Estimates, from a fitted model

For each compound: ML-estimated melting point [kelvins]; ML-estimated formation enthalpy per atom [eV/at.]; ML-estimated rigidity modulus [GPa]
Bi2Rh3WO, 1300 -0.45 40.7
Eu3NbO7, 2200 -3.36 69
InSn2Se2I3, 740 -0.51 11.2
Tl4PdI6, 600 -0.51 6.5
hexagonal LuMg2 (P63/mmc), 1200 -0.09 26.8
TlSbO2, 910 -1.19 14.9
Gd2Ni3Te2, 1500 -0.86 31.2
Te3Mo2, 1300 -0.31 17.1
Li2MgCd4S6, 1400 -1.05 18.3
HfZr9Cu6, 1300 -0.15 45.1
TeO, 920 -0.81 24.0
Ho6Br4O2, 1600 -2.19 30.5
Ca3Pb5, 1000 -0.52 14.7
Tb4NiH, 1100 -0.40 25.9
Cs0.36Rb0.64Cl, 900 -2.26 7.9
AlNi5, 1600 -0.30 78